Machine-learning estimates:

When SrGa₂PdO₆ [P2₁/c, No. 14] is calculated with ML-r2SCAN meta-GGA, the estimated band gap volume deformation potential is -1.4 eV.
We ran ML-r²SCAN+U on SrCaBiFeO₆ [F-43m, No. 216] and found that its estimated band gap volume deformation potential is -3.3 eV.
When FeZrNbO₆ [P4₂nm, No. 102] is calculated with ML-r²SCAN+U, the estimated band gap volume deformation potential is -2.9 eV.
When YAg₃B₄O₁₂ [Im-3, No. 204] is calculated with ML-r²SCAN+U, the estimated band gap volume deformation potential is -1.4 eV.
We ran ML-r²SCAN+rVV10 on K₂CaSnF₆ [P2₁/c, No. 14] and found that its estimated band gap volume deformation potential is 1.6 eV.
We ran ML-r2SCAN meta-GGA on Ca₂BiTe₂(SbTe₄) [Cmc2₁, No. 36] and found that its estimated band gap volume deformation potential is 1.6 eV.
When C₈H₁₂N₂ZnO₄Se₂ [P2₁, No. 4] is calculated with ML-r²SCAN+rVV10, the estimated band gap volume deformation potential is 1.1 eV.
When BiSnTaO₆ [P-31c, No. 163] is calculated with ML-r²SCAN+U, the estimated band gap volume deformation potential is 2.8 eV.
We ran ML-r2SCAN meta-GGA on Ba₂Cu(AsO₄)₂ [C2/m, No. 12] and found that its estimated band gap volume deformation potential is -0.5 eV.
When cadmium(II) chromate [C2/m, No. 12] is calculated with ML-r2SCAN meta-GGA, the estimated band gap volume deformation potential is 0.8 eV.
When FeSb₂Se₃S [P1, No. 1] is calculated with ML-r2SCAN meta-GGA, the estimated band gap volume deformation potential is 1.0 eV.
We ran ML-r²SCAN+U on Mn₂GeF₈ [C2/m, No. 12] and found that its estimated band gap volume deformation potential is 0.1 eV.
When ZnAlP₃ [Pnn2, No. 34] is calculated with ML-r²SCAN+rVV10, the estimated band gap volume deformation potential is 0.9 eV.
We ran ML-r2SCAN meta-GGA on ordered Rb₁.₅Na₀.₅Te₃ [P42₁2, No. 90] and found that its estimated band gap volume deformation potential is 0.3 eV.
We ran ML-r²SCAN+rVV10 on P₆H₄I₂N₄ [P2₁/c, No. 14] and found that its estimated band gap volume deformation potential is 1.6 eV.
When GaSe2 [C2/m] is calculated with ML-r²SCAN+rVV10, the estimated band gap volume deformation potential is -0.2 eV.
When FrCsYF₅ [P2₁/c, No. 14] is calculated with ML-r2SCAN meta-GGA, the estimated band gap volume deformation potential is -3.9 eV.
We ran ML-r²SCAN+U on Ca₂Co₃S₈ [C2/c, No. 15] and found that its estimated band gap volume deformation potential is 1.1 eV.
We ran ML-r2SCAN meta-GGA on RbCuZnS₂ [Cmme, No. 67] and found that its estimated band gap volume deformation potential is 1.3 eV.
We ran ML-r²SCAN+rVV10 on SrCuCaTe₃ [Cmcm, No. 63] and found that its estimated band gap volume deformation potential is 1.2 eV.
We ran ML-r²SCAN+U on Ag₂GaSbO₆ [P2₁/c, No. 14] and found that its estimated band gap volume deformation potential is -0.4 eV.
We ran ML-r²SCAN+rVV10 on ordered Cs₀.₂₅Rb₀.₇₅I₄ [P2₁/c, No. 14] and found that its estimated band gap volume deformation potential is 1.4 eV.
When Ba₂RhPaO₆ [P6₃/mmc, No. 194] is calculated with ML-r2SCAN meta-GGA, the estimated band gap volume deformation potential is -2.8 eV.
When Ba₃SiSe₅ [I4/mcm, No. 140] is calculated with ML-r²SCAN+rVV10, the estimated band gap volume deformation potential is 1.5 eV.
When C₈H₈Cl₂CoN₂Te₂ [C2/c, No. 15] is calculated with ML-r²SCAN+rVV10, the estimated band gap volume deformation potential is 0.7 eV.
We ran ML-r²SCAN+U on Co₂In₂O₇ [I4₁/amd, No. 141] and found that its estimated band gap volume deformation potential is 0.2 eV.
When GeV₂O₅ [Pnma, No. 62] is calculated with ML-r²SCAN+U, the estimated band gap volume deformation potential is 0.9 eV.
We ran ML-r2SCAN meta-GGA on MgAgF₄ [I4/mcm, No. 140] and found that its estimated band gap volume deformation potential is -0.1 eV.
When Rb2Cu2PaSe4 [C2/m] is calculated with ML-r²SCAN+rVV10, the estimated band gap volume deformation potential is 0.4 eV.
We ran ML-r²SCAN+U on GdAl₃(ScO₃)₄ [R32, No. 155] and found that its estimated band gap volume deformation potential is -4.0 eV.
We ran ML-r²SCAN+rVV10 on Tc₃H₁₂S₄N₃O₈ [I4₁/a, No. 88] and found that its estimated band gap volume deformation potential is 0.3 eV.
We ran ML-r²SCAN+rVV10 on RbNaAl₂Te₄ [P4/mcc, No. 124] and found that its estimated band gap volume deformation potential is 0.6 eV.